Machine-learning estimates, not calculations

Within ML-predicted HSE06 hybrid DFT, a defect pair of a Ge-on-C substitution and a B-on-Si substitution in 4H-SiC (P6$_3$mc, no. 186) (remark: shallow levels aren't counted) is found to have a (+/0) level relative to the valence band maximum of 0.45 eV.